A fitted model's guesses.

1. Y2(CN2)3 in R-3c, Zr substituting for Y (ZrY): ML-HSE06 (remark: further charges may be stable) (-1/0) level's depth below the conduction band minimum 0.83 eV